Surrogate-model predictions

Q: What does ML-r2SCAN+rVV10 give for Ru5Si3(100) [Pbam] on top of Y6WO12(11-20) [R-3] (remark: this method failed a lab check: work of separation)?
A: The work of separation is 1.81 J m⁻².

Q: What does ML-r2SCAN+rVV10 give for Mo5Ge3(110) [I4/mcm] on top of ScTaO4(010) [P2/c] (remark: this method failed a lab check: work of separation)?
A: The work of separation is 1.18 J m⁻².

Task: estimate the ML-r2SCAN+rVV10 result for Fm-3m PaAs(100) on I4/m Nb5Te4(100).
Answer: work of separation 0.4 J m⁻²

Q: What does ML-r2SCAN+rVV10 give for Mo5Si3(110) [I4/mcm] on top of CsAu(110) [Pm-3m] (remark: this method failed a lab check: work of separation)?
A: The work of separation is 1.35 J m⁻².

Task: estimate the ML-r2SCAN+rVV10 result for Re(10-10) [P6_3/mmc] on top of Rb2Se(110) [Fm-3m] (remark: this method failed a lab check: work of separation).
Answer: work of separation 1.06 J m⁻²

Task: estimate the ML-r2SCAN+rVV10 result for Rh2P(111) [Fm-3m] on top of WN(10-10) [P-6m2].
Answer: work of separation 1.95 J m⁻²

Task: estimate the ML-r2SCAN+rVV10 result for YbHg(111) [Pm-3m] on top of ScAuSn(110) [F-43m] (remark: this method failed a lab check: work of separation).
Answer: work of separation 2.03 J m⁻²

Task: estimate the ML-r2SCAN+rVV10 result for YSi(010) [Cmcm] on top of ZrNi3(10-10) [P6_3/mmc].
Answer: work of separation 3.29 J m⁻²